At the ML-HSE06 with spin-orbit coupling where it matters, averaged at 300 K, over all directions level, TiSnO3 (P-31c, trigonal) (carriers: holes) shows a mean hole mass in HSE06 of 0.43 mₑ.

According to ML-r2SCAN, a dilute Ru impurity in body-centered cubic tantalum metal has a heat of solution from its element of -1.34 eV.

According to an ML model of a dielectric-dependent hybrid with spin–orbit coupling, the junction between BaTiO3 and LaAl0.25Y0.75O3, pseudomorphic on Ba0.5Pb0.5SnO3(001) (remark: this method failed a lab check) has an electron barrier from the first layer into the second of 3.24 eV.

At the ML-r2SCAN+rVV10 level, RbCeCuSe3 (Cmcm, orthorhombic) shows a mean electron mass of 35 electron masses.

At the ML-r2SCAN level, a (0 0 1)-oriented surface of mercury titanate (C2/m, monoclinic) shows an ionization potential of 6.63 eV.

According to ML-r2SCAN, Te6As6SeS2 (P21/c, monoclinic) has a bulk modulus of 15.6 GPa.

According to ML-r2SCAN, CdBi2O(NbO4)2 (Pnma, orthorhombic) has an estimated band gap of 2.77 eV.

According to ML-r2SCAN+rVV10, KCe2Sb3Se5 (Cmm2, orthorhombic) has an estimated band gap of 0.00 eV.